| compound | symmetry | theory | remark | κ$_{ph}$,min [W/(m K)] |
|---|---|---|---|---|
| YIr$_{4}$ | Cm, #8 | ML-r²SCAN | probably metallic, and in good metals electrons carry most of the heat | 0.786 |
| La$_{4}$Zn$_{15}$CuAgMo | P4/mmm, #123 | ML-r²SCAN | probably metallic, and in good metals electrons carry most of the heat | 0.640 |
| LaRu$_{3}$Ti$_{3}$O$_{12}$ | Pc, #7 | ML-r²SCAN | - | 1.65 |
| Cr$_{3}$CuGe$_{3}$ | Cm, #8 | ML-r²SCAN | probably metallic, and in good metals electrons carry most of the heat | 0.97 |
| BaCaLa$_{8}$Zn$_{4}$Pt$_{3}$ | R3m, #160 | ML-r²SCAN | probably metallic, and in good metals electrons carry most of the heat | 0.318 |
| Sr2V15Co2Ru2C7 | P3m1 | ML-r²SCAN | probably metallic, and in good metals electrons carry most of the heat | 1.38 |
| YTc$_{4}$Ge$_{2}$ | P4$_{2}$/mnm, #136 | ML-r²SCAN | probably metallic, and in good metals electrons carry most of the heat | 0.97 |
| Mg$_{6}$Cu$_{3}$N$_{5}$ | P4$_{2}$mc, #105 | ML-r²SCAN | - | 1.45 |
| ScAlAs$_{2}$ | R3m, #160 | ML-r2SCAN+rVV10 | - | 0.795 |
| Sr$_{2}$NiHfS$_{5}$ | Cmc2$_{1}$, #36 | ML-r²SCAN | - | 0.633 |
| TmCoGa | R-3 | ML-r²SCAN | probably metallic, and in good metals electrons carry most of the heat | 0.658 |
| AgAl2 | Pmmn | ML-r²SCAN | probably metallic, and in good metals electrons carry most of the heat | 0.95 |